# Neural-network predictions for possibly hypothetical materials

Formula & Symmetry & Theory & Remark & Result \\
\hline
SrClF5 & P-1, triclinic & ML-r²SCAN+D4 & - & shear modulus G 12.9 GPa \\
Zn(0001) on Sc2Si2O7(111) (thortveitite structure) & - & ML-r²SCAN+rVV10 with HSE06 band edges & - & Ec − EF at the interface 2.00 eV \\
Sr5Ge3 deposited on 4H-SiC (0001) & - & ML-r²SCAN with HSE06 band edges & this method failed a lab check & Ec − EF at the interface 1.02 eV \\
amorphous Si28Ba17.9O14N40 & - & ML-r2SCAN & a learned potential made the glass & static relative permittivity εr 12.5 \\